Estimates for ideal, clean interfaces

We ran ML-estimated r²SCAN+rVV10 on CoPt(100) (P4/mmm)/MoTe₂(001) (P2₁/m) and found that its work per unit area to separate the interface into two free surfaces is 1.48 J m-2.